Machine-learning estimates, not calculations

| compound | space group | case | method | result |
|---|---|---|---|---|
| ZrO2 | P21/c | As(i) in the +1 charge state, monoclinic | ML-estimated r2SCAN | migration barrier 2.72 eV |
| SiC | - | Cu on interstitial sites in charge state -1, 4H | ML-estimated r2SCAN | activation energy for migration 1.5 eV |
| GeO2 | P3121 | N migration by the vacancy mechanism, α-quartz, on O's site, paired with a vacancy of O, charge +3 | ML-r2SCAN | diffusion barrier 2.53 eV |
| CaF2 | - | +2 state of the interstitial Cr atom, fluorite-type | ML-estimated HSE06 | migration barrier 1.79 eV |